ML estimates for materials that may not exist.

1. orthorhombic LuRbF4 (#51): ML-r2SCAN and HSE06 optical permittivity ε_opt 2.1
2. triclinic Ga2CdAl4HfCa6O18 (#2): ML-r2SCANh optical permittivity ε_opt 3.4
3. monoclinic Al4Cu2SbWO12 (#14): ML-r²SCAN optical permittivity ε_opt 5.3
4. BaZn2BeO4 (I-42m): ML-r²SCAN r2SCAN electronic dielectric constant 4.0
5. monoclinic Bi4Ba7O (#12): ML-r²SCAN r2SCAN electronic dielectric constant 7.9
6. orthorhombic CoK2Se2 (#71): ML-r²SCAN r2SCAN electronic dielectric constant 4.6
7. monoclinic PdBiYBa4O9 (#9): ML-HSE optical permittivity ε_opt 4.6
8. trigonal BiPbSbO6 (#163): ML-HSE optical permittivity ε_opt 5.2
9. triclinic CrHP2O7·7H2O (#2): ML-HSE optical permittivity ε_opt 2.4
10. KAlSi(CN2)4 (P21212): ML-HSE optical permittivity ε_opt 2.7
11. monoclinic InYGeS4 (#4): ML-r²SCAN optical permittivity ε_opt 6.4
12. Ba2CoVO6 (Fm-3m): ML-r2SCAN+U optical permittivity ε_opt 7.6